Output of a DFT surrogate for known or invented materials:

formula; functional; remark; metal gate effective work function [eV]
AlSn in contact with a-HfO2; ML-DFT-r2SCAN; "a learned potential made the glass; this method failed a lab check"; 3.61
In3Ir in contact with a-HfO2; ML-DFT-r2SCAN; "a learned potential made the glass; this method failed a lab check"; 3.93
BeTi in contact with a-Al2O3; ML-DFT-r2SCAN; "a learned potential made the glass; this method failed a lab check"; 3.71
ScSi in contact with a-HfO2; ML-DFT-r2SCAN; "a learned potential made the glass; this method failed a lab check"; 3.43